Calculated results with some random noise added

Crystal; System; Theory; Result
m-hafnium oxide; N_O-V_O associate; approximate HSE06; (-1/0) level relative to the valence band maximum 4 eV
corundum (alumina); V_O-H_i associate; approximate HSE06; E_bind ((V_O–H_i) (q = +3) formed from V_O (q = +2) + H_i (q = +1), energy cost of separating the pair) -0.13 eV